Rough figures, taken from calculations and perturbed at random

| Crystal | Space group | Case | Theory | Remark | Result |
|---|---|---|---|---|---|
| monoclinic HfO₂ | - | W–Zr defect pair (WHf–ZrHf) | approximate DFT-HSE06 | some electrons of W_Hf–Zr_Hf(-3) may be the host's own; some electrons of W_Hf(-3) may be the host's own | binding energy (positive if they attract) (W_Hf(-3) + Zr_Hf(0) → W_Hf–Zr_Hf(-3)) -0.07 eV |
| α-quartz GeO₂ | P3₁21, #152 | Al–Y defect pair (AlGe–YGe) | approximate DFT-HSE06 | Al_Ge–Y_Ge can rearrange into a lower defect; the host may rearrange around Al_Ge–Y_Ge(+2) | transition level above valence band (+2/0) 0.59 eV |
| beta-Ga2O3 | C2/m | C on O's site next to Ti on Ga's site | approximate DFT-HSE06 | C_O–Ti_Ga(+6) has rearranged away from the named sites; C_O–Ti_Ga(+6) may not be converged; the host may rearrange around C_O–Ti_Ga(+5); C_O–Ti_Ga(+5) may not be converged; the host may rearrange around C_O–Ti_Ga(+6) | transition level above valence band (+6/+5) 0.43 eV |
| bixbyite In₂O₃ | Ia3̄, #206 | N–F defect pair (N_O–Fᵢ) | approximate DFT-HSE06 | N_O–F_i(0) can rearrange into a lower defect; the host may rearrange around N_O–F_i(0); N_O–F_i can rearrange into a lower defect; F_i can rearrange into a lower defect | binding energy (positive if they attract) (N_O(+1) + F_i(-1) → N_O–F_i(0)) 1.34 eV |
| monoclinic ZrO₂ | - | Ca–vacancy defect pair (CaZr–VO) | approximate DFT-HSE06 | the host may rearrange around Ca_Zr(0) | binding energy (positive if they attract) (between neutral defects) 6.79 eV |
| CdTe | - | Brᵢ migration, q = -1 | approximate DFT-HSE06 | - | migration barrier (in all three dimensions) 1.15 eV |
| cubic Y₂O₃ | - | Ge–N defect pair (GeY–NO) | approximate DFT-HSE06 | - | transition level below conduction band (0/-2) 1.59 eV |
| MgO | - | Coᵢ migration, q = 0, unpaired electrons: 1 | approximate DFT-HSE06 | - | migration barrier (in all three dimensions) 0.15 eV |
| h-BN | P6₃/mmc, #194 | B–vacancy defect pair (BN–VN) | approximate DFT-HSE06 | - | transition level above valence band (+1/0) 2.43 eV |
| HfZrO₄ | Pc, #7 | Ti–Y defect pair (TiHf–YHf), an ordered alloy | approximate DFT-HSE06 | the host may rearrange around Ti_Hf–Y_Hf(+1) | transition level above valence band (+1/0) 0.97 eV |
| AlN | - | C–C defect pair (CN–CN) | approximate DFT-HSE06 | - | binding energy (positive if they attract) (C_N(-1) + C_N(-1) → C_N–C_N(-2)) -0.28 eV |
| 2H-WSe₂ | P6₃/mmc, #194 | Re–vacancy defect pair (ReW–VW) | approximate DFT-HSE06 | - | transition level below conduction band (-1/-2) 0.45 eV |